Output of a DFT surrogate for possibly hypothetical materials (not calculations):

Formula, Space group, System, Theory, Remark, Ionization energy [eV]
Li4CdGe2Te2Se5, Cc, (201) surface, ML-r2SCAN+rVV10, -, 5.59
Sn2TeO6, P-31m, (10-12) surface, ML-r2SCAN, -, 6.34
ordered Sr1.5Ca2.5MnMo3O12 (001), "P-42m, No. 111", -, ML-r2SCAN, -, 2.78
Pd2P3S (20-1), "C2/c, No. 15", -, ML-r2SCAN+rVV10, -, 5.58
Rb3NaBi4Se8, P4/mmm, (001) surface, ML-r2SCAN, -, 3.86
KTbP2O7·2H2O (102), "P21/c, No. 14", -, ML-r2SCAN, 4f levels left out, 6.55
RbIn2GeBr3 (11-1), "C2/m, No. 12", -, ML-r2SCAN+rVV10, -, 4.64
Ba3AlP3, Cmce, (001) surface, ML-r2SCAN+rVV10, -, 2.86